C20H24N2O14Rb2 [P-1] | ML-r2SCAN+rVV10 | electron effective mass 8.0 electron masses
SrI₂·2H₂O [C2/c, #15] | ML-DFT-r2SCAN | electron effective mass 0.32 electron masses
CaBi₂O₆ [P4₂/mnm, #136] | ML-r2SCAN+U, without spin-orbit coupling, over all directions | electron effective mass 0.219 electron masses
Ge₈H₂₄Cl₄N₂Ba [P4₂/mnm, #136] | ML-r2SCAN+rVV10 | electron effective mass 0.70 electron masses
Tl2HfO3 [Cmcm] | ML-r2SCAN+rVV10 | electron effective mass 0.44 electron masses
SmLaSiO₅ [P1̄, #2] | ML-DFT-r2SCAN | electron effective mass 3.1 electron masses
RbEuPS4 [P21/m] | ML-DFT-r2SCAN | electron effective mass 0.86 electron masses
ZnCdTl₂F₆ [P4/mmm, #123] | ML-DFT-r2SCAN | electron effective mass 0.51 electron masses
Mg₁₀Si₇Sb₂As₁₄ [I4̄2d, #122] | ML-HSE06 with spin-orbit coupling where it matters, over all directions | electron effective mass 0.37 electron masses
thionyl fluoride [Pnna, #52] | ML-r2SCAN+rVV10 | electron effective mass 2.65 electron masses
NpOBr [P4/nmm, #129] | ML-r2SCAN+rVV10 | electron effective mass 2.42 electron masses
Mg2CdHgO4 [I-42m] | ML-DFT-r2SCAN | electron effective mass 0.220 electron masses